Machine-learning estimates for real and hypothetical materials (not calculations):

Calculations on the YGa7S20 (010) surface (Cm, monoclinic) with ML-r²SCAN+rVV10 yield an E_surf of 0.46 J m-2.

With ML-HSE06, we obtain for the Ca3Ti2S7 (510) surface (Cmc21, orthorhombic) (from the bulk band edges) a valence band maximum below the vacuum level of 6.23 eV.

With ML-r²SCAN, we obtain for CsNaWO4 (Cc, monoclinic) a shear modulus μ of 9.3 GPa.

With ML-r²SCAN, we obtain for neutral V_{O} in LaY2GaO6 (Cmc21, orthorhombic) (under oxygen-rich conditions) a formation energy E_f of 5.06 eV.